These calculated values have been blurred a little, so none is exact.

Evaluating the trap level Et − Ev (3-/5-) for the H_{i}–V_{Hf} complex in hafnium(IV) silicate (I41/amd) (remark: v_Hf–H_i(-5) may not be converged) with approximate HSE06 gives 6.93 eV.
The short answer is that the approximate r2SCAN migration barrier in all three dimensions for diffusion of interstitial Cl in rhombohedral lithium metatantalate (singly negative) (remark: In r2SCAN another form that isn't compact lies up to 0.3 eV below the one that the barrier counts from) is about 0.86 eV.
Approximate r2SCAN+rVV10 with HSE06 band edges | the ScAl3N4(010) [wurtzite (11-20)]/Bi2O2Se(112) heterojunction | conduction band offset (ScAl3N4 relative to Bi2O2Se) | about 3.6 eV
The entry for the Sc_{Al}–Li_{Al} complex in wurtzite aluminium nitride records the approximate PBE0 E_bind for Li_{Al} (q = -2) + Sc_{Al} (q = 0) -> (Li_{Al}–Sc_{Al}) (q = -2) (positive = bound) as about 0.26 eV.
Within approximate PBE0, the trap level Et − Ev (0/2-) for interstitial H next to interstitial H in monoclinic ZrO2 (P21/c) comes to about 5.10 eV.
With exchange and correlation described by approximate PBE0, the E_bind for Al_{Hf} (q = -1) + Ta_{Hf} (q = 0) -> (Al_{Hf}–Ta_{Hf}) (q = -1) (positive = bound) for the Ta_{Hf}–Al_{Hf} complex in hafnium zirconate (Pc, chemically ordered alloy) is about 0.0 eV.
Within approximate r2SCAN with HSE06 band edges, the p-type SBH for Al2O3 with a crystalline HfNbC2 metal gate, with 4.5 interfacial O atoms per nm² (remark: a learned potential made the glass; doubtful) comes to 4.33 eV.
Result for the Al–vacancy pair moving on the Nb sublattice in bcc columbium, approximate r2SCAN level, maximum saddle-point energy of jumps in which the solute moves: about 0.6 eV.
When the Zn_{Si}–Ge_{Si} complex in diamond cubic elemental silicon is treated with approximate r2SCAN, the lowest energy found relative to the nearest-neighbour configuration for defects 4.52 Å apart in charge state -2 is about 0.0 eV.
Approximate r2SCAN+rVV10 with HSE06 band edges predicts the p-type SBH for Al(100) on a SrCuAs(10-10) substrate (remark: this method failed a lab check: a barrier's change between two metals on one substrate) to be -0.45 eV.
For reference, the approximate r2SCAN+rVV10 with HSE06 band edges valence band offset (Sb2Te3 relative to HfSSe) for HfSSe on Sb2Te3 (remark: this method failed a lab check: barrier for holes) is about 1.15 eV.
For a system consisting of As for Si in plane 1 (site 1, with 1 Co and 3 Si as neighbours) at a contact of amorphous Co0.50Si0.50 on Si, sample 2, the approximate HSE06 + spin-orbit coupling segregation energy with respect to a bulk site is -1.07 eV.
The approximate r2SCAN E_bind for Al_{Si} (q = -1) + Ni_{i} (q = 0) -> (Al_{Si}–Ni_{i}) (q = -1) (positive = bound) for the Ni_{i}–Al_{Si} complex in diamond cubic elemental silicon (Fd-3m) is 0.0 eV.
The electron injection barrier shift for the Se-for-Si substitution in layer 4 of a-Ti0.50(Si,Ge)0.50/Si0.5Ge0.5 interface sample 14 (site 1, NN: 2 Ge + 2 Si), according to approximate r2SCAN (VASP, unrelaxed), is about -0.61 eV.
Note that the approximate HSE06 E_bind for neutral defects (positive = bound) for the Zr_{La}–Si_{La} complex in hexagonal lanthanum sesquioxide (P-3m1) (remark: the host may rearrange around Si_La–Zr_La(0); a level of Zr_La(0) may be missing) is about 0.8 eV.
Note on the Ga0.125Al0.875As/Ge heterojunction (substrate: Al0.875Ga0.125As(110)): valence band offset (Al0.875Ga0.125As relative to Ge) with approximate HSE06 + spin-orbit coupling is -1.3 eV.
When diffusion of interstitial Ta in polar orthorhombic hafnium(IV) oxide (net charge +5) is treated with approximate r2SCAN, the 3D migration energy Em (upper bound) is about 4.03 eV.
The entry for the PbTiO3/Sr0.5Pb0.5Hf0.25Ti0.75O3 heterojunction (substrate: SrTiO3(001)) (remark: this method failed a lab check: barrier for electrons) records the approximate dielectric-dependent hybrid + spin-orbit coupling conduction band offset (Sr0.5Pb0.5Hf0.25Ti0.75O3 relative to PbTiO3) as about 0.16 eV.
